ML estimates (not first-principles results):

Calculations on HgBr [I4/mmm, No. 139] with ML-r2SCAN+rVV10 yield an elastic constant (C44) of 9.0 GPa.

With ML-r²SCAN, we obtain for Sc3CuTl2 [P4/mmm, No. 123] an elastic constant (C44) of 52.4 GPa.